strontium yttrium silver sulfide SrYAgS<sub>3</sub> (Pnma) by ML-r²SCAN+rVV10 => inverse volume compressibility 57 GPa
intermetallic Zr<sub>2</sub>Cu<sub>2</sub>Zn<sub>3</sub> (C2/m) by ML-r²SCAN => inverse volume compressibility 124 GPa
nickel rhodium germanide Ni<sub>2</sub>Rh<sub>2</sub>Ge<sub>3</sub> (C2/m) by ML-r²SCAN => inverse volume compressibility 174 GPa
MnV<sub>4</sub>Co<sub>3</sub>Re<sub>4</sub>Ge<sub>4</sub> (F-43m) by ML-r²SCAN => inverse volume compressibility 240 GPa
SrScZn2Ga (Imm2) by ML-r²SCAN => inverse volume compressibility 53 GPa
La<sub>8</sub>AsBi<sub>3</sub>Te<sub>4</sub> (R-3m) by ML-r²SCAN+rVV10 => inverse volume compressibility 58 GPa
gallium iron aluminum oxide Ga<sub>2</sub>Fe<sub>2</sub>Al<sub>2</sub>O<sub>9</sub> (Pbam) by ML-r²SCAN+U => inverse volume compressibility 192 GPa
intermetallic BaNiPdGa<sub>2</sub> (I-4m2) by ML-r²SCAN => inverse volume compressibility 55 GPa
BaIrCuGa5 (Imm2) by ML-r²SCAN => inverse volume compressibility 69 GPa
lanthanum copper rhodium germanide La<sub>2</sub>Cu<sub>4</sub>RhGe<sub>3</sub> (I4cm) by ML-r²SCAN => inverse volume compressibility 107 GPa
molybdenum niobium vanadium oxide MoNbVO<sub>6</sub> (P4<sub>2</sub>nm) by ML-r²SCAN+U => inverse volume compressibility 230 GPa
Ti6RhGa (Pm-3) by ML-r²SCAN => inverse volume compressibility 134 GPa
intermetallic Ir<sub>6</sub>PtGa (Pm-3) by ML-r²SCAN => inverse volume compressibility 318 GPa
intermetallic Sc<sub>5</sub>IrAl<sub>4</sub> (P4/mmm) by ML-r²SCAN => inverse volume compressibility 93 GPa
LaGe2 (P-3m1) by ML-r²SCAN => inverse volume compressibility 66 GPa
MnZn2ReSn (C2/m) by ML-r²SCAN => inverse volume compressibility 116 GPa
ordered Ba<sub>0.5</sub>Ca<sub>0.5</sub>B<sub>6</sub> (P4/mmm) by ML-r²SCAN => inverse volume compressibility 152 GPa
Y4Ni2PdPtO12 (P21/c) by ML-r²SCAN+U => inverse volume compressibility 179 GPa
intermetallic Mg<sub>2</sub>NiZn<sub>2</sub> (C2/c) by ML-r²SCAN => inverse volume compressibility 72 GPa
strontium bismuth oxide SrBiO<sub>3</sub> (Cmcm) by ML-r²SCAN => inverse volume compressibility 109 GPa
GdAlZn<sub>2</sub>Ni<sub>3</sub>Pd<sub>2</sub> (I4/mmm) by ML-r²SCAN => inverse volume compressibility 142 GPa
intermetallic Ni<sub>2</sub>CuPd<sub>5</sub> (I4/mmm) by ML-r²SCAN => inverse volume compressibility 181 GPa
Ca2Co2In3Ru (Cm) by ML-r²SCAN => inverse volume compressibility 58 GPa
MgCo2O4 (Imma) by ML-r²SCAN+rVV10 => inverse volume compressibility 192 GPa
Ca<sub>9</sub>In<sub>3</sub>Ga<sub>18</sub>CuNi<sub>3</sub> (Cmcm) by ML-r²SCAN => inverse volume compressibility 61 GPa
Sc<sub>2</sub>CoCu<sub>2</sub>Ir<sub>3</sub>Rh<sub>2</sub> (C2) by ML-r²SCAN => inverse volume compressibility 202 GPa
ScAs3Se6 (Pmn21) by ML-r²SCAN+rVV10 => inverse volume compressibility 23 GPa
cesium barium plutonium oxide Cs<sub>2</sub>BaPu<sub>2</sub>O<sub>7</sub> (I4/mmm) by ML-r²SCAN+U => inverse volume compressibility 65 GPa
Pr2HfTe5 (Pnma) by ML-r²SCAN => inverse volume compressibility 56 GPa
intermetallic ScCaAuZn (Pmm2) by ML-r²SCAN => inverse volume compressibility 62 GPa
Cd4SeS3 (Pmn21) by ML-r²SCAN => inverse volume compressibility 59 GPa
CuNi<sub>4</sub>Pd<sub>2</sub>Pt<sub>2</sub>N<sub>6</sub> (P-3m1) by ML-r²SCAN => inverse volume compressibility 218 GPa